Estimated by a model fitted to DFT

zincblende gallium phosphide, Na interstitial migration, +1 charge state; ML-predicted r2SCAN meta-GGA; migration barrier 1.03 eV
BAs (space group F-43m), Nb migration by the interstitial mechanism, zinc-blende, charge +2; ML-estimated r2SCAN meta-GGA; migration barrier 2.15 eV
HfSiO4 (space group I41/amd), Mn migration by the interstitial mechanism, zircon-type, charge 0; estimated HSE06 hybrid DFT; migration barrier 0.56 eV
polar orthorhombic hafnia, Ti interstitial migration, +3 charge state; surrogate HSE06 hybrid DFT; migration barrier 2.9 eV
zincblende gallium arsenide, Cr interstitial migration, +3 charge state; ML-estimated r2SCAN meta-GGA; migration barrier 1.37 eV
3C-silicon carbide, Cr interstitial migration, neutral; estimated r2SCAN meta-GGA; migration barrier 3.16 eV
zincblende cadmium telluride, Pd interstitial migration, neutral; ML-predicted r2SCAN meta-GGA; migration barrier 0.47 eV
La2O3 (space group P-3m1), Co migration by the interstitial mechanism, hexagonal, charge +2; estimated HSE06 hybrid DFT; migration barrier 0.9 eV
diamond-cubic germanium, K interstitial migration, +1 charge state; ML-estimated r2SCAN meta-GGA; migration barrier 1.35 eV
corundum aluminum oxide, Bi interstitial migration, +1 charge state; ML-predicted r2SCAN meta-GGA; migration barrier 1.82 eV
W (space group Im-3m), Mn migration by the vacancy mechanism, bcc, on W's site, paired with a vacancy of W; ML-estimated r2SCAN meta-GGA; migration barrier 1.96 eV
orthorhombic yttrium fluoride, I interstitial migration, -1 charge state; estimated HSE06 hybrid DFT; migration barrier 0.85 eV
SnO2 (space group P42/mnm), Bi migration by the interstitial mechanism, rutile, charge +5; ML-estimated r2SCAN meta-GGA; migration barrier 1.74 eV
rhombohedral lithium tantalate, Te interstitial migration, -2 charge state; ML-r2SCAN meta-GGA; migration barrier 1.22 eV
wurtzite beryllium oxide, V_Be-mediated Fe_Be diffusion, neutral; estimated HSE06 hybrid DFT; migration barrier 2.36 eV
zincblende zinc selenide, Au interstitial migration, +1 charge state; surrogate r2SCAN meta-GGA; migration barrier 0.45 eV
β-silicon nitride, Sb interstitial migration, neutral; estimated r2SCAN meta-GGA; migration barrier 0.28 eV
zincblende boron nitride, Cr interstitial migration, +3 charge state; estimated HSE06 hybrid DFT; migration barrier 2.59 eV
rocksalt titanium nitride, V_N-mediated Ga_N diffusion; surrogate r2SCAN meta-GGA; migration barrier 3.57 eV
β-gallium(III) oxide, Y interstitial migration, +3 charge state; estimated HSE06 hybrid DFT; migration barrier 1.03 eV
ordered ferroelectric HZO, As interstitial migration, +3 charge state; estimated r2SCAN meta-GGA; migration barrier 1.94 eV
rhombohedral LAO, Au interstitial migration, +2 charge state; ML-estimated r2SCAN meta-GGA; migration barrier 1.87 eV
diamond-cubic carbon, Ga interstitial migration, +3 charge state; ML-predicted HSE06 hybrid DFT; migration barrier 2.38 eV
orthorhombic disilicon dinitride oxide, vanadium interstitial migration, +1 charge state; ML-predicted r2SCAN meta-GGA; migration barrier 0.51 eV